P-31m InSiTe3(0001) covered by P-3m1 GST(0001) by ML-r2SCAN+rVV10 (remark: this method failed a lab check) → work of separation 0.3 J/m²
P63/m silicon nitride (10-10) covered by R-3m copper aluminum oxide (01-12), lattice match 2 by ML-r2SCAN+rVV10 (remark: this method failed a lab check) → work of separation 1.8 J/m²